# ML estimates

Hg1 Mg1 Se2 [P-4m2], chromium-on-magnesium substitution (Cr_Mg), at the defect's most favorable μ limit | ML-r²SCAN+rVV10 with HSE06 band edges (remark: further charges may be stable) | formation energy with Fermi level in mid gap: 1.0 eV
Pd1 Sb1 Y1 [F-43m], nitrogen-on-antimony substitution (N_Sb), at the defect's most favorable μ limit | ML-r²SCAN with HSE06 band edges (remark: further charges may be stable) | formation energy with Fermi level in mid gap: 4.2 eV
B3 O14 Sb3 V2 [Pma2], hydrogen at an interstitial site (H_i) | an ML model of the study of a defect (r²SCAN, against HSE06's band edges) (remark: further charges may be stable) | defect's formation energy in mid-gap, under the growth that favours it: 0.2 eV
Cu2 Ga2 S3 Te1 [C2], fluorine-on-sulfur substitution (F_S), at the defect's most favorable μ limit | ML-r²SCAN with HSE06 band edges (remark: further charges may be stable) | formation energy with Fermi level in mid gap: 1.4 eV
silver zinc phosphate [P21/c], nitrogen-on-oxygen substitution (N_O), at the defect's most favorable μ limit | ML-r²SCAN with HSE06 band edges (remark: further charges may be stable) | formation energy with Fermi level in mid gap: 4.1 eV
Ba1 F7 Ta1 [Pa-3], lanthanum-on-barium substitution (La_Ba), at the defect's most favorable μ limit | ML-r²SCAN with HSE06 band edges (remark: further charges may be stable) | formation energy with Fermi level in mid gap: -2.0 eV
Cd1 Hg2 Se3 [I4/m], copper at an interstitial site (Cu_i) | an ML model of the study of a defect (r²SCAN+rVV10, against HSE06's band edges) (remark: further charges may be stable) | defect's formation energy in mid-gap, under the growth that favours it: 0.0 eV
Cu1 Dy3 Ge1 Se7 [P63], zirconium-on-dysprosium substitution (Zr_Dy), at the defect's most favorable μ limit | ML-r²SCAN with HSE06 band edges (remark: further charges may be stable) | formation energy with Fermi level in mid gap: 0.9 eV
barium tellurite [P21/m], lanthanum-on-barium substitution (La_Ba), at the defect's most favorable μ limit | ML-r²SCAN with HSE06 band edges (remark: further charges may be stable) | formation energy with Fermi level in mid gap: 0.0 eV
Al4 Ga4 Ge1 S8 Sn1 [P63], manganese-on-germanium substitution (Mn_Ge) | an ML model of the study of a defect (r²SCAN, against HSE06's band edges) (remark: further charges may be stable) | defect's formation energy in mid-gap, under the growth that favours it: 0.8 eV
magnesium orthotitanate [R-3], hydrogen at an interstitial site (H_i) | an ML model of the study of a defect (r²SCAN, against HSE06's band edges, with one trapped carrier's self-interaction removed) (remark: further charges may be stable) | defect's formation energy in mid-gap, under the growth that favours it: 0.8 eV
digallium pentatelluride [Cmc21], arsenic-on-tellurium substitution (As_Te), at the defect's most favorable μ limit | ML-r²SCAN+rVV10 with HSE06 band edges (remark: further charges may be stable) | formation energy with Fermi level in mid gap: 0.4 eV